Neural-network predictions for possibly hypothetical materials (not calculations).

| compound | symmetry | functional | optical constant n at 589 nm |
|---|---|---|---|
| C₁₃H₁₁FO₃S | P1̄, no. 2 | ML-r2SCAN+rVV10 shifted to the HSE06 gap | 1.8 |
| Ge1 S1 Se2 Tl2 | F4̄3m, no. 216 | ML-r2SCAN+rVV10 shifted to the HSE06 gap | 3.2 |
| Na2Np3AgF18 | Cm | ML-r2SCAN shifted to the HSE06 gap | 1.6 |
| F8 Sc2 Sr1 | C2, no. 5 | ML-r2SCAN shifted to the HSE06 gap | 1.5 |